Estimated by a model fitted to DFT

Task: estimate the surrogate DFT-HSE06 result for the complex formed by Re incorporated on the Zr sublattice and a C interstitial in monoclinic ZrO2 [P2_1/c].
Answer: pairing energy for Re_Zr^1+ + C_i^4+ ⇌ (Re_Zr–C_i)^5+ (energy released on pairing) -0.31 eV

Q: What does surrogate DFT-HSE06 give for Nb on Si's site next to interstitial N in α-quartz SiO2 [P3221]?
A: The pairing energy for Fermi energy at the conduction band edge (energy released on pairing) is -0.02 eV.